Estimates, from a fitted model

Columns: ML-estimated band-gap energy [electronvolts]; ML-estimated volume per atom V₀ [Å³]; ML-estimated thermal conductivity [W/mK]
K1.94Rb0.06SO2 = 3.94 19.89 1.29
KAl0.3Te1.7O6 = 2.10 14.08 3.05
Al0.9Ga0.1Sb = 1.53 28.9 18.4
ZnNi2(VO4)2 = 2.14 11.11 3.31
Ba3AsN = 1.06 30.7 1.02
Mg1.5Cd0.5In2Se5 (R3m) = 2.06 26.8 1.67
AgAl0.35Ga0.65O2 = 2.64 11.84 5.3
LiSrN = 1.41 17.35 3.42
EuMgGeSe4 = 2.12 26.5 1.12
Sr0.25Ba0.75HgO2 = 3.21 21.0 1.92
Dy0.06Y0.94VO4 = 3.75 13.33 8.7
Hf3K10P10S36 = 2.57 25.9 0.94
BaLa1.9Gd0.1Te5O14 = 3.85 16.42 1.06
Ba5Zn(Al2Se5)3 = 3.30 28.3 0.70
Ga1.38Fe0.62O3 = 2.68 10.29 7.8
As0.95Sb0.05 = 0.76 22.5 3.56
Li2BaSb2O7 = 3.75 12.45 2.42
ZnAlGaO4 = 5.49 9.97 8.1
GaAs0.17P0.83 = 2.13 20.6 25.1
Y0.26In0.74N = 1.72 14.99 12.3
PbO0.5Se0.5 = 0.76 23.9 1.32
BaO3RbY = 4.88 18.68 1.80
GaCuSn0.86Si0.14Se4 = 1.41 24.5 1.82
Ni(HS)2 = 1.75 13.14 5.01